At the ML-r2SCAN meta-GGA level, tetragonal Nb2Co3Ir (I422, tetragonal) shows a shear modulus of 81 GPa. According to ML-r2SCAN+rVV10, rhombohedral SnMnO3 (R-3, rhombohedral) has a shear modulus of 60 GPa. At the ML-r2SCAN meta-GGA level, cubic GdBe13 (Fm-3c, cubic) shows a shear modulus of 129 GPa. At the ML-r2SCAN meta-GGA level, orthorhombic CaEuScCu2Sb3 (Fmm2, orthorhombic) shows a shear modulus of 36.8 GPa. At the ML-r2SCAN meta-GGA level, orthorhombic Al10Zn2Cr8Ge2Se9 (Fmmm, orthorhombic) shows a shear modulus of 31.5 GPa. According to ML-DFT (PBEsol), hexagonal VW3C4 (P6_3mc, hexagonal) has a shear modulus of 249 GPa. At the ML-r2SCAN meta-GGA level, tetragonal V4CuGa3 (P-4m2, tetragonal) shows a shear modulus of 71 GPa. At the ML-r2SCAN meta-GGA level, Cs6Al13Ge13As8 (F-43m) shows a shear modulus of 37.1 GPa. At the ML-r2SCAN+rVV10 level, tetragonal In3BiO (P4/mmm, tetragonal) shows a shear modulus of 12.9 GPa. According to ML-r2SCAN meta-GGA, rhombohedral Ba6In2Te6SO6 (R32, rhombohedral) has a shear modulus of 17.1 GPa. According to ML-r2SCAN meta-GGA, hexagonal ordered Sr0.25Ca0.75Sb (P-62m, hexagonal) has a shear modulus of 22.0 GPa. According to ML-r2SCAN meta-GGA, trigonal CsRb2Ca3Sb3 (P3_221, trigonal) has a shear modulus of 11.3 GPa. According to ML-r2SCAN meta-GGA, orthorhombic ScIrAl2 (Cmcm, orthorhombic) has a shear modulus of 48.1 GPa. At the ML-r2SCAN meta-GGA level, orthorhombic Mg2Sc3Al4Ga5Rh6 (Cmcm, orthorhombic) shows a shear modulus of 55 GPa. At the ML-r2SCAN meta-GGA level, Mn6AsAl (P4/mmm) shows a shear modulus of 67 GPa. According to ML-r2SCAN meta-GGA, orthorhombic Sr2Os2Pd3O10 (Pmm2, orthorhombic) has a shear modulus of 53 GPa. At the ML-r2SCAN+U level, Sr2MgTeO6 (P-1) shows a shear modulus of 66 GPa. At the ML-r2SCAN+rVV10 level, monoclinic B5H15C14 (P2/c, monoclinic) shows a shear modulus of 13.2 GPa. At the ML-r2SCAN meta-GGA level, monoclinic Ca2AlRh2Sn3 (Cm, monoclinic) shows a shear modulus of 39.7 GPa. At the ML-r2SCAN meta-GGA level, orthorhombic CrPt3Zn2 (Pnma, orthorhombic) shows a shear modulus of 68 GPa. At the ML-r2SCAN meta-GGA level, tetragonal Al2Ti3Ge2O13 (P4/nmm, tetragonal) shows a shear modulus of 107 GPa. According to ML-r2SCAN meta-GGA, rhombohedral LaErTc2N6 (R-3, rhombohedral) has a shear modulus of 56 GPa. According to ML-r2SCAN meta-GGA, orthorhombic La2Mg2AlGaGe2 (Cmcm, orthorhombic) has a shear modulus of 43.9 GPa. According to ML-r2SCAN+D4, triclinic Co(NH2SO3)3·2H2O (P-1, triclinic) has a shear modulus of 15.7 GPa. At the ML-r2SCAN meta-GGA level, rhombohedral Eu3Sc2InCu15 (R-3m, rhombohedral) shows a shear modulus of 36.9 GPa. At the ML-r2SCAN meta-GGA level, monoclinic Sr3La2Sc25Ir5Pt5 (P2_1/m, monoclinic) shows a shear modulus of 22.5 GPa. At the ML-r2SCAN meta-GGA level, LiGe2CuSeTe2 (R3m) shows a shear modulus of 25.0 GPa. At the ML-r2SCAN meta-GGA level, monoclinic Mg2Zr5N8 (C2/m, monoclinic) shows a shear modulus of 122 GPa. At the ML-r2SCAN meta-GGA level, orthorhombic Ba2CaLa2Ce3O12 (Amm2, orthorhombic) shows a shear modulus of 50 GPa. At the ML-r2SCAN meta-GGA level, monoclinic SrCuRuS6 (C2, monoclinic) shows a shear modulus of 22.0 GPa. At the ML-r2SCAN+rVV10 level, tetragonal TlInTe2Se5 (P-42c, tetragonal) shows a shear modulus of 11.6 GPa. According to ML-r2SCAN+U, orthorhombic Sr3PbV12O32 (Pmn2_1, orthorhombic) has a shear modulus of 30.3 GPa.